Estimated by a model fitted to DFT

Q: What does ML-estimated HSE give for a vacancy of Si next to interstitial Co in diamond cubic Si in Fd-3m (remark: shallow levels aren't counted)?
A: The (+1/0) thermodynamic transition level above the valence band edge is 0.13 eV.

Q: What does surrogate HSE give for Ag_i migration in cuprite Cu2O in Pn-3m (q=+2)?
A: The migration barrier is 0.43 eV.

Q: What does ML-HSE give for a zinc–vacancy defect pair (Zn_Zr–V_O) in monoclinic ZrO2 in P21/c (remark: shallow levels aren't counted)?
A: The (0/-2) thermodynamic transition level above the valence band edge is 4.29 eV.

Q: What does ML-predicted HSE give for La on Zr's site next to interstitial O in HfZrO4 in Pc (an ordered alloy)?
A: The association energy (energy released on pairing) for La_Zr^-1 + O_i^0 → (La_Zr–O_i)^-1 is 0.46 eV.

Task: estimate the ML-estimated HSE result for a titanium–chlorine defect pair (Ti_C–Cl_i) in diamond (C).
Answer: association energy (energy released on pairing) for Ti_C^0 + Cl_i^0 → (Ti_C–Cl_i)^0 1.39 eV

Task: estimate the surrogate HSE result for Y on Hf's site next to interstitial Na in HfO2 in Pca21.
Answer: association energy (energy released on pairing) for neutral pair from neutral constituents 5.37 eV

Q: What does ML-estimated HSE give for a selenium–sodium defect pair (Se_As–Na_i) in GaAs?
A: The association energy (energy released on pairing) for Se_As^+1 + Na_i^+1 + 2 e⁻ → (Se_As–Na_i)^0 is -0.06 eV.

Q: What does surrogate HSE give for C on Be's site next to C on O's site in wurtzite BeO in P63mc?
A: The association energy (energy released on pairing) for neutral pair from neutral constituents is 7.85 eV.

Q: What does ML-estimated r²SCAN give for Cd migration by the interstitial mechanism in SiO2 in P3221 (α-quartz, charge +2)?
A: The migration barrier is 0.15 eV.

Task: estimate the ML-estimated HSE result for a tin–fluorine defect pair (Sn_Ga–F_i) in GaN.
Answer: association energy (energy released on pairing) for neutral pair from neutral constituents 3.14 eV

Task: estimate the estimated HSE result for a gallium–tellurium defect pair (Ga_N–Te_N) in AlN (remark: shallow levels aren't counted).
Answer: (+3/+2) thermodynamic transition level above the valence band edge 1.07 eV

Task: estimate the surrogate r²SCAN result for As_i migration in θ-Al2O3 in C2/m (q=0).
Answer: migration barrier 0.17 eV